Predictions of a model fitted to DFT for real and hypothetical materials (not calculations):

According to an ML model of a learned potential, amorphous Ge67Sc17Y16 oxynitride with 25% N has a density of 4.22 g/cm³.